Task: estimate the ML-r2SCAN result for As and Ru on each other's sites in As3Ru3O11 in Fmmm (charge: 0).
Answer: close anti-site pair energy 2.04 eV

Q: What does ML-r2SCAN+U give for a pair of Co_Mn and Mn_Co antisite defects in CoMn3O8 in R-3m, #166 (charge: 0)?
A: The close anti-site pair energy is 0.34 eV.

Task: estimate the ML-r2SCAN result for Ga and Mg on each other's sites in MgGaAlGe in R3m (charge: 0).
Answer: close anti-site pair energy 0.54 eV

Q: What does ML-r2SCAN+U give for Ca and Ti on each other's sites in La2CaTiO6 in P21/c (charge: 0)?
A: The close anti-site pair energy is 1.52 eV.

Task: estimate the ML-r2SCAN result for a pair of Zr_Ni and Ni_Zr antisite defects in Al3NiZr2 in P6_3/mmc, #194 (charge: 0).
Answer: close anti-site pair energy 2.27 eV

Task: estimate the ML-r2SCAN result for a pair of Ta_Ti and Ti_Ta antisite defects in C4Ta2Ti3 in P-3m1, #164 (charge: 0).
Answer: close anti-site pair energy -0.03 eV

Task: estimate the ML-r2SCAN result for Ge and Si on each other's sites in Ti4GeSi7 in I212121 (charge: 0).
Answer: close anti-site pair energy -0.05 eV

Q: What does ML-r2SCAN give for a pair of Mn_Sc and Sc_Mn antisite defects in Mg2Mn3ScSe8 in C2/m, #12 (charge: 0)?
A: The close anti-site pair energy is -0.03 eV.

Task: estimate the ML-r2SCAN result for the Sn–Sm antisite pair in intermetallic Rh2SmSn in Fm-3m (charge: 0).
Answer: close anti-site pair energy 1.05 eV

Task: estimate the ML-r2SCAN result for a pair of B_Mg and Mg_B antisite defects in magnesium diboride (MgB2) in I4_1/amd, #141 (charge: 0).
Answer: close anti-site pair energy 5.00 eV

Q: What does ML-r2SCAN give for the Cu–V exchange defect in copper(II) orthovanadate (Cu3V2O8) in P2_1/c, #14 (charge: 0)?
A: The close anti-site pair energy is 2.86 eV.

Task: estimate the ML-r2SCAN result for a pair of Zn_Zr and Zr_Zn antisite defects in OZn2Zr4 in Fd-3m, #227 (charge: 0).
Answer: close anti-site pair energy 2.11 eV

Q: What does ML-r2SCAN give for a pair of Pd_Mn and Mn_Pd antisite defects in Au4BiMn3Pd3 in P-3m1, #164 (charge: 0)?
A: The close anti-site pair energy is 0.14 eV.

Q: What does ML-r2SCAN+rVV10 give for a pair of Ag_Hg and Hg_Ag antisite defects in Ag2GeHgS4 in I-42m, #121 (charge: 0)?
A: The close anti-site pair energy is 0.17 eV.

Task: estimate the ML-r2SCAN result for a pair of Ga_Ru and Ru_Ga antisite defects in CaGa2Ru in Pnma, #62 (charge: 0).
Answer: close anti-site pair energy 1.34 eV

Q: What does ML-r2SCAN+U give for a pair of Nb_Ni and Ni_Nb antisite defects in Nb2NiO9Ra3 in P-3m1, #164 (charge: 0)?
A: The close anti-site pair energy is 1.34 eV.

Task: estimate the ML-r2SCAN+rVV10 result for a pair of Be_Se and Se_Be antisite defects in Be2SeTe in R3m, #160 (charge: 0).
Answer: close anti-site pair energy 8.05 eV

Task: estimate the ML-r2SCAN result for a pair of Ta_Ca and Ca_Ta antisite defects in CaO6Ta2 in P321, #150 (charge: 0).
Answer: close anti-site pair energy 2.74 eV

Q: What does ML-r2SCAN give for a pair of Sc_Sr and Sr_Sc antisite defects in O6Sc2Sr3 in I4/mmm, #139 (charge: 0)?
A: The close anti-site pair energy is 2.32 eV.

Task: estimate the ML-r2SCAN result for a pair of B_Ir and Ir_B antisite defects in B2Ir3Th in F222, #22 (charge: 0).
Answer: close anti-site pair energy 2.88 eV

Task: estimate the ML-r2SCAN result for a pair of Ga_Zn and Zn_Ga antisite defects in GaInO7Zn4 in P6_3/mmc, #194 (charge: 0).
Answer: close anti-site pair energy -0.15 eV

Q: What does ML-r2SCAN give for a pair of As_Zn and Zn_As antisite defects in As3Zn in Pm-3m, #221 (charge: 0)?
A: The close anti-site pair energy is 0.72 eV.

Q: What does ML-r2SCAN give for a pair of La_Lu and Lu_La antisite defects in LaLu3O7Rb4Te in Cmc2_1, #36 (charge: 0)?
A: The close anti-site pair energy is 0.08 eV.